Values estimated by a neural network for materials that may not exist:

[ML-r²SCAN] Zr impurity in Ta at T = 600 K: free energy change per solute atom on segregation from the bulk to grain boundaries = -0.5 eV
[ML-r²SCAN] H in Ta at 900 K: free energy change per solute atom on segregation from the bulk to grain boundaries = -0.6 eV
[ML-r²SCAN] Mg impurity in Ru at T = 900 K: free energy change per solute atom on segregation from the bulk to grain boundaries = -0.6 eV
[ML-r²SCAN] S in Al at 450 K: free energy change per solute atom on segregation from the bulk to grain boundaries = -1.1 eV
[ML-r²SCAN] C impurity in Pt at T = 400 K: free energy change per solute atom on segregation from the bulk to grain boundaries = -0.4 eV
[ML-r²SCAN] Be impurity in W at T = 750 K: free energy change per solute atom on segregation from the bulk to grain boundaries = -1.8 eV
[ML-r²SCAN] B impurity in Mo at T = 700 K: free energy change per solute atom on segregation from the bulk to grain boundaries = -2.9 eV
[ML-r²SCAN] I impurity in Al at T = 800 K: free energy change per solute atom on segregation from the bulk to grain boundaries = -1.8 eV
[ML-r²SCAN] Cd impurity in Rh at T = 450 K: free energy change per solute atom on segregation from the bulk to grain boundaries = -0.6 eV
[ML-r²SCAN] K impurity in Rh at T = 600 K: free energy change per solute atom on segregation from the bulk to grain boundaries = -1.7 eV
[ML-r²SCAN] Te in Cu at 900 K: free energy change per solute atom on segregation from the bulk to grain boundaries = -0.9 eV
[ML-r²SCAN] Zr impurity in Pt at T = 550 K: free energy change per solute atom on segregation from the bulk to grain boundaries = -0.2 eV
[ML-r²SCAN] Hg impurity in Ru at T = 650 K: free energy change per solute atom on segregation from the bulk to grain boundaries = -0.9 eV
[ML-r²SCAN] Y impurity in Ag at T = 700 K: free energy change per solute atom on segregation from the bulk to grain boundaries = -0.4 eV
[ML-r²SCAN] Sr impurity in Ni at T = 450 K: free energy change per solute atom on segregation from the bulk to grain boundaries = -2.2 eV
[ML-r²SCAN] La impurity in Ni at T = 550 K: free energy change per solute atom on segregation from the bulk to grain boundaries = -2.2 eV
[ML-r²SCAN] P in Pt at 600 K: free energy change per solute atom on segregation from the bulk to grain boundaries = -1.4 eV
[ML-r²SCAN] Pt impurity in Al at T = 550 K: free energy change per solute atom on segregation from the bulk to grain boundaries = -0.6 eV
[ML-r²SCAN] N impurity in Al at T = 750 K: free energy change per solute atom on segregation from the bulk to grain boundaries = -0.3 eV
[ML-r²SCAN] Nb impurity in Pd at T = 900 K: free energy change per solute atom on segregation from the bulk to grain boundaries = -0.1 eV
[ML-r²SCAN] Zr impurity in Pt at T = 900 K: free energy change per solute atom on segregation from the bulk to grain boundaries = -0.1 eV
[ML-r²SCAN] Sc impurity in Rh at T = 600 K: free energy change per solute atom on segregation from the bulk to grain boundaries = -0.5 eV
[ML-r²SCAN] S impurity in Co at T = 900 K: free energy change per solute atom on segregation from the bulk to grain boundaries = -1.0 eV
[ML-r²SCAN] Mn impurity in Co at T = 650 K: free energy change per solute atom on segregation from the bulk to grain boundaries = -0.3 eV